Throughout this document, values are a machine-learned model's estimates of what the named functional would produce, not calculations or measurements. Some random noise has been added.

Here the film-substrate work of separation (including relaxation, with the impurity remaining on the surface where it is more stable) for the interface between gold(111) and Ti-terminated lead titanate (100) containing Mg impurities at 9.2e14 cm⁻² (remark: this method failed a lab check: a work of adhesion's change between two substrates) is given by ML-r2SCAN+rVV10 as 1.6 J/m^2.
We report the ML-HSE06 full dissociation energy (cost of separating the cluster into a vacancy and individual dopants, all neutral) for a cluster of three C and one Al substituted next to a vacancy in diamond-cubic Ge (Fd-3m) as 1.1 eV.
Entry for an extra Sc atom between lattice sites trapped by the vacancy-dopant cluster C4V in diamond cubic Si (Fd-3m) (remark: all defects neutral): ML-HSE06 stepwise interstitial binding energy = 6.0 eV.
For a system consisting of the tin(100)/tin monoxide (001) boundary decorated with 3/4 ML of H (remark: this method failed a lab check: a work of adhesion's change between two substrates), the ML-r2SCAN+rVV10 work of separation (relaxed separated slabs minus the joined interface, per unit area, with the impurity on its preferred side) is 0.3 J/m^2.
We report the ML-r2SCAN segregation energy (minimum dopant energy over interface sites minus its energy within the semiconductor) for the Ru interstitial at the interface of silicon(001) with an overlayer of amorphous Zr0.6Tm0.4O1.54N0.17 (remark: an idealized interface; a learned potential made the glass) as -1.3 eV.
Within ML-HSE06, the binding energy (positive if they attract) (between neutral defects) for a complex of a substitutional vanadium atom and the palladium interstitial in diamond cubic silicon (Fd-3m, cubic) comes to 1.70 eV.
Next is the O-S pair (O_i–S_Si) in zinc-blende Si0.5Ge0.5 (F-43m, #216, alloy in an ordered configuration), where ML-HSE06 puts the E_bind (neutral pair from neutral constituents, isolated defects minus complex) at 0.77 eV.
In the ML-HSE06 description of a nearest-neighbor Ta_i–Sr_Zn pair in wurtzite ZnO, the E_bind (energy cost of separating the pair) for neutral defects is about 0.7 eV.
For a substitutional Sb atom at the SiGe(001) face beneath a layer of amorphous dysprosium oxide (remark: an idealized interface; a learned potential made the glass), the interface segregation energy (referenced to the dopant inside the semiconductor, negative if the best interface site attracts it) expected from ML-r2SCAN is 0.0 eV.
